Approximate values from a learned model for real and hypothetical materials

With ML-r2SCAN shifted to the HSE06 gap, we obtain for Ba2Pt(CN)4 [Pccn] an onset of direct absorption at 10 per μm of 3.2 eV.

Calculations on Tl2FeCrO6 [P21/c] with ML-r2SCAN+U shifted to the HSE06 gap yield an onset of direct absorption at 10 per μm of 2.5 eV.

Calculations on O12 P3 Pd1 Si1 Ti1 [R3c, #161] with ML-r2SCAN+U shifted to the HSE06 gap yield an onset of direct absorption at 10 per μm of 2.5 eV.

Calculations on P2 S8 U1 [R3̄c, #167] with ML-r2SCAN+rVV10 shifted to the HSE06 gap yield an onset of direct absorption at 10 per μm of 2.9 eV.

Calculations on Li4 O18 [P2₁/c, #14] with ML-r2SCAN shifted to the HSE06 gap yield an onset of direct absorption at 10 per μm of 1.4 eV.

Calculations on La3 O12 Pb4 Sc3 Te3 [Cmcm, #63] with ML-r2SCAN shifted to the HSE06 gap yield an onset of direct absorption at 10 per μm of 2.7 eV.

Calculations on Ca1 Li4 O5 Pd1 [I4₁/a, #88] with ML-r2SCAN shifted to the HSE06 gap yield an onset of direct absorption at 10 per μm of 3.2 eV.

Calculations on In2 Na3 S7 [C2/m, #12] with ML-r2SCAN+rVV10 shifted to the HSE06 gap yield an onset of direct absorption at 10 per μm of 3.6 eV.

With ML-r2SCAN+U+rVV10 shifted to the HSE06 gap, we obtain for Ag1 Cr1 F6 K2 [P3̄m1, #164] an onset of direct absorption at 10 per μm of 7.1 eV.

Calculations on H10 O2 Si20 [C2/c, #15] with ML-r2SCAN+rVV10 shifted to the HSE06 gap yield an onset of direct absorption at 10 per μm of 2.8 eV.

Calculations on C₈H₁₀Cd₂F₄O₁₀S [P1̄, #2] with ML-r2SCAN+rVV10 shifted to the HSE06 gap yield an onset of direct absorption at 10 per μm of 5.7 eV.

With ML-r2SCAN+U shifted to the HSE06 gap, we obtain for Fe3 O6 W1 [Ia3̄, #206] an onset of direct absorption at 10 per μm of 1.9 eV.

With ML-r2SCAN shifted to the HSE06 gap, we obtain for Sr6AlTl2GaO12 [Cmm2] an onset of direct absorption at 10 per μm of 3.9 eV.

With ML-r2SCAN+U shifted to the HSE06 gap, we obtain for Ag1 O24 P7 Sn6 [P2₁/m, #11] an onset of direct absorption at 10 per μm of 4.6 eV.

With ML-r2SCAN+U shifted to the HSE06 gap, we obtain for Cr3 F27 H2 Na2 Zr4 [P1̄, #2] an onset of direct absorption at 10 per μm of 4.1 eV.

Calculations on LiBO₂ (lithium metaborate) [I4̄2d, #122] with ML-r2SCAN shifted to the HSE06 gap yield an onset of direct absorption at 10 per μm of 10.0 eV.